Q: What does ML-DFT (r2SCAN) give for a neutral Ni vacancy in PdNiAl4 (space group Cmcm) (Ni-rich)?
A: The formation energy E_f is 2.0 eV.

Task: estimate the ML-DFT (r2SCAN) result for the neutral osmium vacancy in PdOsEr2 (space group Fm-3m, #225) (Os-rich conditions).
Answer: formation energy E_f 0.4 eV

Q: What does ML-r2SCAN+rVV10 give for a neutral S vacancy in Pt3S4 (space group R-3m) (S-rich)?
A: The formation energy E_f is 2.1 eV.

Q: What does ML-DFT (r2SCAN) give for the neutral nitrogen vacancy in InTi3Hf11N18 (space group P-3, #147) (N-rich conditions)?
A: The formation energy E_f is 2.8 eV.

Task: estimate the ML-DFT (r2SCAN) result for the neutral indium vacancy in InNi2La2 (space group P4/mbm, #127) (In-rich conditions).
Answer: formation energy E_f 1.9 eV

Q: What does ML-DFT (r2SCAN) give for the neutral yttrium vacancy in TiNiSi-type AlPdY (Y-rich conditions)?
A: The formation energy E_f is 3.1 eV.

Task: estimate the ML-r2SCAN+U result for the neutral titanium vacancy in Ti15Ca16TeO48 (space group P1, #1) (Ti-rich conditions).
Answer: formation energy E_f 5.8 eV

Task: estimate the ML-DFT (r2SCAN) result for the neutral germanium vacancy in Cu2Sc6Ge (space group Immm, #71) (Ge-rich conditions).
Answer: formation energy E_f 3.5 eV

Q: What does ML-DFT (r2SCAN) give for the neutral rhodium vacancy in In5RhHo3 (space group P-62m, #189) (Rh-rich conditions)?
A: The formation energy E_f is 2.3 eV.

Q: What does ML-DFT (r2SCAN) give for the neutral lanthanum vacancy in SnRhLa (space group P-62m, #189) (La-rich conditions)?
A: The formation energy E_f is 3.6 eV.

Task: estimate the ML-DFT (r2SCAN) result for the neutral oxygen vacancy in Ti3PO6 (space group R3, #146) (O-rich conditions).
Answer: formation energy E_f 5.4 eV

Task: estimate the ML-DFT (r2SCAN) result for the neutral oxygen vacancy in Ru3RhTl4O14 (space group Pmma, #51) (O-rich conditions).
Answer: formation energy E_f 0.6 eV

Q: What does ML-DFT (r2SCAN) give for a neutral Ni vacancy in VNiPt2 (space group P4/mmm) (Ni-rich)?
A: The formation energy E_f is 1.3 eV.

Task: estimate the ML-r2SCAN+rVV10 result for the neutral tellurium vacancy in SnLaTe (space group I4/mmm, #139) (Te-rich conditions).
Answer: formation energy E_f 2.9 eV

Q: What does ML-DFT (r2SCAN) give for the neutral oxygen vacancy in SnPb2O6 (space group Pbcn, #60) (O-rich conditions)?
A: The formation energy E_f is 1.6 eV.

Task: estimate the ML-DFT (r2SCAN) result for the neutral osmium vacancy in FeGe7Os9N3 (space group P6/mmm, #191) (Os-rich conditions).
Answer: formation energy E_f 0.1 eV